Rough figures, taken from calculations and perturbed at random.

We consider interstitial S (S_i) diffusion in tetragonal HfSiO4 (I4_1/amd, zircon-type, doubly positive), for which the approximate HSE06 hybrid DFT ΔEm ([0 0 1] direction) is 2.0 eV.
The segregation energy relative to bulk germanium that approximate r2SCAN meta-GGA assigns to GaAs on Ge(110) with Al incorporated on Ge sites at the interface (1.46×10¹⁴ per cm²) is -0.2 eV.
Next is KTaO3/KTa0.75Nb0.25O3 on KTaO3(001) (remark: this method failed a lab check: barrier for electrons), where approximate dielectric-dependent hybrid with spin–orbit coupling puts the conduction-band edge of the second layer above that of the first layer at about -0.21 eV.
The value we adopt for the approximate HSE06 hybrid DFT relative energy E_rel on an interior Si lattice site (main interface site taken as zero) of the Ge/Si(110) heterojunction with Sb on an interfacial Ge or Si site (1.59×10¹⁴ per cm²) is 0.04 eV.
Based on approximate r²SCAN+rVV10 with HSE06 band edges, the conduction-band edge of the film above that of the substrate for a F-43m CdSe(110)/Pnma GeS(100) heterostructure is estimated at -1.27 eV.
In approximate HSE06 hybrid DFT, the association energy (positive = bound) for neutral pair from neutral constituents associated with the F_O–H_i complex in cubic MgO (Fm-3m) is 4.9 eV.
In the case of the Sc_Zr–Ti_Zr complex in monoclinic ZrO2 (P2_1/c) (remark: the host may rearrange around Sc_Zr–Ti_Zr(+1)), the donor level (+/0) above Ev from approximate HSE06 hybrid DFT is about 0.54 eV.
Going by approximate r2SCAN meta-GGA, the E_seg (relative to bulk InP) for Ge in place of Al or In at the interface of In0.5Al0.5As on InP(001) (1.43×10¹⁴ per cm²) should be -0.13 eV.
For the PbSn0.25Hf0.75O3/BiLu0.75In0.25O3 interface, coherently strained to (001)-oriented SrSnO3, approximate dielectric-dependent hybrid with spin–orbit coupling gives the valence-band edge of the first layer above that of the second layer as -0.21 eV.
Turning to the F_O–Si_Ga complex in β-Ga2O3, the approximate HSE06 hybrid DFT association energy (positive = bound) for neutral pair from neutral constituents amounts to about -1.15 eV.
In the case of Ru migration by the interstitial mechanism in ZrO2 (P21/c, monoclinic, charge +1, unpaired electrons: 1), the migration barrier ΔEm in all three dimensions (upper limit) from approximate r2SCAN meta-GGA is 3.85 eV.
For the migration barrier ΔEm in all three dimensions (upper limit) of interstitial O (O_i) diffusion in hexagonal BN (P6_3/mmc, hexagonal, net charge 0), approximate r2SCAN meta-GGA yields 2.1 eV.
We consider Fm-3m ZrO2(111) on Cmc21 K2S3(110), for which the approximate r²SCAN+rVV10 with HSE06 band edges valence-band edge of the film above that of the substrate is about -2.5 eV.
System: As substituting for Si on the film side of the interface between Si and amorphous Ti0.50Si0.50 (sample 1, site 8, coordinated by 7 Ti and 1 Si); functional: approximate r²SCAN (VASP, relaxed, k points: 4); segregation energy with respect to a bulk site: -1.1 eV.
In the approximate r2SCAN meta-GGA description of the Ga_Ge–P_Ge complex in Ge-I, the lowest total energy found for defects 4.01 Å apart minus that of the nearest pair in the 0 charge state is 0.37 eV.
Question: For vacancy-assisted diffusion of substitutional Ag on Ir sites in cubic Ir (Fm-3m, fcc), what is the vacancy formation energy E_f in approximate r2SCAN meta-GGA? Answer: 1.16 eV.
